Surrogate-model predictions

ML-predicted HSE06 predicts that interstitial vanadium paired with a niobium dopant on a zinc site in ZnO has a pairing energy ((Nb_Zn–vanadium_i) (q = +2) formed from Nb_Zn (q = +1) + vanadium_i (q = +1), isolated defects minus complex) of -0.12 eV.
ML-HSE06 gives S on Ge's site next to interstitial Li in diamond-cubic Ge (Fd-3m) a pairing energy (Fermi level at the valence band maximum, isolated defects minus complex) of -0.13 eV.
ML-HSE06 gives a nearest-neighbor Y_Ti–Al_Ti pair in anatase TiO2 a pairing energy ((Al_Ti–Y_Ti) (q = +1) formed from Al_Ti (q = 0) + Y_Ti (q = +1), isolated defects minus complex) of 0.68 eV.
ML-HSE06 gives a nearest-neighbor H_i–Y_Ga pair in GaN a pairing energy (neutral pair from neutral constituents, isolated defects minus complex) of 0.54 eV.
surrogate r2SCAN predicts that diffusion of interstitial arsenic in rutile SnO2 (charge state -1) has a migration barrier of 0.88 eV.
ML-estimated HSE06 gives a nearest-neighbor W_S–Sr_W pair in 2H-WS2 a pairing energy ((Sr_W–W_S) (q = -1) formed from Sr_W (q = -1) + W_S (q = 0), isolated defects minus complex) of 0.4 eV.
ML-HSE06 predicts that C on N's site next to interstitial F in h-BN (P63/mmc) (remark: shallow levels aren't counted) has a (-/2-) defect level above the top of the valence band of 3.9 eV.
ML-predicted r2SCAN predicts that diffusion of interstitial titanium in AlN (charge state +4) has a migration barrier of 2.14 eV.